Please note that all values here are machine-learned estimates of the indicated method's results, not actual calculations or measurements. Some random noise has been added.

According to ML-DFT-HSE06, the complex binding energy for neutral pair from neutral constituents (> 0 is attractive) for Br on As's site next to C on As's site in zinc-blende AlAs equals 1.9 eV.
The neutral complex binding energy that ML-DFT-HSE06 assigns to the V_Mo defect directly beside one palladium atom adsorbed on the sheet in 1L-MoTe₂ is about 3.4 eV.
For a vacancy of As next to interstitial N in zinc-blende GaAs (F-43m), the binding energy (positive if they attract) (between neutral defects) expected from ML-DFT-HSE06 is about 4.8 eV.
The binding energy (positive if they attract) (between neutral defects) for Al on Zn's site next to Bi on Se's site in zinc-blende ZnSe (F-43m), according to ML-DFT-HSE06, is 2.6 eV.
For Ag on B's site next to Ge on B's site in cubic BAs (F-43m), the association energy (neutral pair from neutral constituents, > 0 is attractive) expected from ML-DFT-HSE06 is 1.16 eV.
The entry for interstitial B next to interstitial Hf in α-quartz SiO2 (P3221) records the ML-DFT-HSE06 pair binding energy for neutral defects (positive if bound) as 2.3 eV.
For the complex formed by Hf in an interstitial position and Pt in an interstitial position in c-boron nitride, the ML-DFT-HSE06 E$_{b}$ (positive = bound) for neutral pair from neutral constituents is 2.04 eV.
According to ML-DFT-HSE06, the binding energy (neutral pair from neutral constituents, isolated defects minus complex) for the C-Sb pair (CO–SbSi) in alpha-quartz SiO2 equals about 4.9 eV.
If ML-DFT-HSE06 is used for substitutional O on the C site neighboring a Ru interstitial (O_C–Ru_i) in 4H-silicon carbide, the resulting binding energy (positive if they attract) (between neutral defects) is 2.6 eV.
The predicted binding energy (positive if they attract) (between neutral defects) for a vacancy of O next to interstitial Sc in α-quartz SiO2 (P3221), using ML-DFT-HSE06, is 2.44 eV.
This section concerns an adsorbed zirconium atom paired with the zinc adatom at nearest-neighbour distance in 1L-MoSe₂, whose neutral-state binding energy in ML-DFT-HSE06 is 1.2 eV.
If ML-DFT-HSE06 is used for a complex of a vacancy on the gallium sublattice and interstitial scandium (V$_{\mathrm{Ga}}$–Sc$_{\mathrm{i}}$) in InGaZnO$_4$ (IGZO) (P2/m, No. 10, ordered arrangement of the alloy atoms), the resulting binding energy (positive if they attract) (between neutral defects) is about 9.1 eV.
The ML-DFT-HSE06 number for the complex binding energy for neutral pair from neutral constituents (positive means attraction) of a nearest-neighbor Cl<sub>i</sub>–Sb<sub>O</sub> pair in wurtzite BeO (#186) is 0.8 eV.
